Estimates, from a fitted model

# ML-estimated fundamental band gap [eV]; ML-estimated bulk modulus [GPa]; ML-estimated energy of formation [eV/at.]
Nd6Mo2S13F10, 1.8 56 -2.53
Sr2Zr0.92Hf0.08O4, 5.2 125 -3.52
Na3.84K0.16SnO3, 2.7 34.8 -1.57
GeSb2O1.2Te2.8, 0.71 37.6 -0.49
Ba3TaZn2Ga2N7, 2.3 109 -0.85
Ru0.9Ni0.1Se1.95, 0.67 145 -0.53
LaTl9Cu3I18, 2.0 14.6 -0.68
Rb6Mn2Zn9Sb4S20, 2.3 31.4 -0.95
Ti0.95Zr0.05O2, 3.2 197 -3.28
Li0.5Zn0.5Ge0.8Ga1.2N3, 3.2 157 -0.55
Na0.75Cs0.25F, 10.2 37.5 -2.94
Rb2BaNb2Te11, 0.8 20.0 -0.70
K0.08Na0.92I, 5.6 15.9 -1.50
SeCl6, 2.5 8.6 -0.31
Na2GeGa2Se6, 2.6 23.6 -0.83
LiHgP, 0.63 56 -0.39
Rb0.5Cs0.5F, 9.8 27.0 -2.88
P63/mmc K2.91Rb0.09Sb, 1.1 13.5 -0.49
K2TlBiCl6, 2.8 17.4 -1.51
Sr8La4Sn3Se20, 2.1 42.9 -1.81
Xe0.85Br0.15, 6.2 5.3 -0.40
ordered CaHf0.25Zr0.75O3, 5.5 154 -3.68
R-3c Ba3SmRhO6, 2.2 108 -2.78
Cs3Bi1.77Sb0.23Br9, 2.5 12.7 -1.35